# Properties predicted by machine learning for possibly hypothetical materials (not first-principles results)

We ran ML-r2SCAN on vanadium dissolved at low concentration in Pd and found that its ΔH_sol (elemental solute reference) is -1.5 eV.

When L21 Ru2NbAl is calculated with ML-r2SCAN, the bare plasma frequency ωpl is 1.4 eV.

We ran ML-r²SCAN+rVV10 with HSE06 band edges on the interface between rhenium(0001) and scheelite-type hafnium germanate (112) and found that its electron Schottky barrier is 2.7 eV.

We ran ML-r²SCAN+rVV10 on melt-quenched amorphous Zr-La-Hf-Sc-O (cation ratio Zr:La:Hf:Sc = 33:32:23:12) (remark: a learned potential made the glass) and found that its per-atom formation energy is -3.8 eV/atom.